Estimated by a model fitted to DFT

theta-Al2O3 in C2/m, In on Al's site next to interstitial H
functional: ML-HSE
binding energy for Fermi level in the middle of the gap (positive means attraction): 0.08 eV

zircon (ZrSiO$_{4}$), $\mathrm{Nb_{Zr}}$–$\mathrm{Sr_{Zr}}$
functional: ML-predicted HSE
binding energy for neutral pair from neutral constituents (positive means attraction): 3.23 eV

α-quartz SiO2 in P3221, interstitial C next to interstitial O
functional: ML-estimated HSE
binding energy for neutral pair from neutral constituents (positive means attraction): 4.18 eV

HfZrO4 in Pc, B on Zr's site next to Sr on Hf's site, an ordered alloy
functional: ML-predicted HSE
binding energy for neutral pair from neutral constituents (positive means attraction): 1.83 eV

3C-carborundum, $\mathrm{Zn_{C}}$–$\mathrm{Be_{i}}$
functional: ML-HSE
binding energy for $\mathrm{Zn_{C}}^{×}$ + $\mathrm{Be_{i}}^{••}$ → ($\mathrm{Zn_{C}}$–$\mathrm{Be_{i}}$)$^{••}$ (positive means attraction): 1.39 eV

zinc monoxide, $\mathrm{Al_{Zn}}$–$\mathrm{S_{O}}$
functional: ML-estimated HSE
binding energy for $\mathrm{Al_{Zn}}^{•}$ + $\mathrm{S_{O}}^{×}$ → ($\mathrm{Al_{Zn}}$–$\mathrm{S_{O}}$)$^{•}$ (positive means attraction): -0.33 eV

cubic boron monoarsenide, $\mathrm{Li_{B}}$–$\mathrm{N_{As}}$
functional: surrogate HSE
binding energy for Fermi level at the conduction band minimum (positive means attraction): 1.32 eV

monoclinic hafnium(IV) oxide in P2$_{1}$/c, $\mathrm{Sc_{Hf}}$–$\mathrm{K_{i}}$
functional: ML-predicted HSE
binding energy for $\mathrm{Sc_{Hf}}^{×}$ + $\mathrm{K_{i}}^{•}$ → ($\mathrm{Sc_{Hf}}$–$\mathrm{K_{i}}$)$^{•}$ (positive means attraction): 0.36 eV

gallium mononitride, $\mathrm{Ba_{Ga}}$–$\mathrm{C_{N}}$
functional: ML-HSE
binding energy for neutral pair from neutral constituents (positive means attraction): 1.04 eV

bixbyite In2O3 in Ia-3, Ca on In's site next to interstitial Na
functional: ML-predicted HSE
binding energy for $\mathrm{Ca_{In}}^{×}$ + $\mathrm{Na_{i}}^{•}$ → ($\mathrm{Ca_{In}}$–$\mathrm{Na_{i}}$)$^{•}$ (positive means attraction): 0.27 eV

2H-MoS2 in P63/mmc, interstitial H next to interstitial Li
functional: ML-estimated HSE
binding energy for $\mathrm{H_{i}}^{•}$ + $\mathrm{Li_{i}}^{•}$ → ($\mathrm{H_{i}}$–$\mathrm{Li_{i}}$)$^{••}$ (positive means attraction): -0.33 eV

β-gallium sesquioxide in C2/m, $\mathrm{As_{Ga}}$–$\mathrm{Cu_{i}}$
functional: surrogate HSE
binding energy for $\mathrm{As_{Ga}}^{×}$ + $\mathrm{Cu_{i}}$′ → ($\mathrm{As_{Ga}}$–$\mathrm{Cu_{i}}$)′ (positive means attraction): 0.68 eV

hexagonal lanthanum sesquioxide, $\mathrm{C_{La}}$–$\mathrm{Si_{O}}$
functional: estimated HSE
binding energy for neutral pair from neutral constituents (positive means attraction): 4.41 eV

aluminium nitride, $\mathrm{Ta_{Al}}$–$\mathrm{Ti_{Al}}$
functional: surrogate HSE
binding energy for neutral pair from neutral constituents (positive means attraction): 0.85 eV

elemental silicon, $\mathrm{Fe_{i}}$–$\mathrm{N_{i}}$
functional: ML-HSE
binding energy for neutral pair from neutral constituents (positive means attraction): 1.46 eV

monoclinic zirconium(IV) oxide, $\mathrm{Hf_{Zr}}$–$\mathrm{C_{i}}$
functional: ML-estimated HSE
binding energy for $\mathrm{Hf_{Zr}}^{×}$ + $\mathrm{C_{i}}$′′ → ($\mathrm{Hf_{Zr}}$–$\mathrm{C_{i}}$)′′ (positive means attraction): 0.07 eV